{"formula": "R-3 MgTiO3(10-14) on P-31m SrSb2O6(10-11)", "xc": "ML-r2SCAN+rVV10", "remark": "this method failed a lab check", "work of separation [J/m²]": 1.4}
{"formula": "(010)-oriented Ni₂Zr₂Si surface", "sg": "C2/c, no. 15", "xc": "ML-r²SCAN", "work function [eV]": 4.0}
{"formula": "iridium(001) on a Mo-terminated molybdenum monocarbide (0001) substrate", "xc": "ML-r2SCAN+rVV10", "remark": "this method failed a lab check", "work of separation [J/m²]": 6.2}
{"formula": "melt-quenched amorphous B₀.₅₉Hf₀.₂₂Zr₀.₁₉OxNy (N/(N+O) = 0.28)", "xc": "ML-r2SCAN+rVV10", "remark": "a learned potential made the glass", "formation energy [eV/atom]": -2.5}
{"formula": "CdZnSe2", "sg": "Pmc21", "case": "(110) surface, from the bulk band edges", "xc": "ML-r²SCAN", "ionization energy [eV]": 5.9}
{"formula": "(001)-oriented MoGa₃ surface", "sg": "P2/m, no. 10", "xc": "ML-r²SCAN", "surface energy [J/m2]": 1.1}
{"formula": "(101)-oriented Y₄CBi₂ surface", "sg": "I4/mmm, no. 139", "xc": "ML-r²SCAN", "adsorption energy of F by r2SCAN [eV]": -3.4}
{"formula": "melt-quenched amorphous La₂O₃/TiO₂-doped SiO₂ (13.6 mol% La₂O₃ and 4.5 mol% TiO₂)", "xc": "ML-r²SCAN", "remark": "a learned potential made the glass", "formation energy [eV/atom]": -3.1}
{"formula": "interface of Ca₀.₅Sr₀.₅TiO₃ with barium stannate grown on BiInO₃(001)", "xc": "an ML model of a dielectric-dependent hybrid+SOC", "remark": "this method failed a lab check", "electron barrier from the first layer into the second [eV]": -0.9}
{"formula": "InTi₂N", "sg": "R3̄m, no. 166", "xc": "ML-r²SCAN", "predicted band gap [eV]": 0.0}
{"formula": "(211)-oriented Ni₂CoZr surface", "sg": "P4/mmm, no. 123", "xc": "ML-RPBE", "adsorption energy of H by RPBE [eV]": -0.8}
{"formula": "In", "sg": "I4/mmm, no. 139", "case": "gallium dissolved at low concentration", "xc": "ML-r²SCAN", "heat of solution from its element [eV]": 0.4}
{"formula": "Ni₂Nb₃Ti₄Zr₆N₃O₁₂", "sg": "C2/m, no. 12", "xc": "ML-r²SCAN", "shear modulus [GPa]": 108}
{"formula": "amorphous Si63Al31Sr6 oxide", "xc": "an ML model of a learned potential", "density [g/cm³]": 2.5}
{"formula": "SnPd5", "sg": "P6/mmm", "xc": "ML-r²SCAN", "phonon-limited resistivity at 300 K [μΩ cm]": 17}
{"formula": "Bi2Se3", "sg": "Pnma", "case": "Br on Se's site", "xc": "ML-HSE", "remark": "further charges may be stable", "transition level above valence band (+1/0) [eV]": 1.5}